Machine-learning estimates, not calculations

When F_Ni with a neighbouring V_Ni in orthorhombic NiSi is calculated with ML-predicted r2SCAN, the diffusion barrier is 2.2 eV. We ran ML-predicted HSE06 on tellurium on the oxygen site next to a Cl_i interstitial in cuprite Cu2O and found that its charge-conserving binding energy for Te_O(0) + Cl_i(0) → Te_O–Cl_i(0) is 0.45 eV.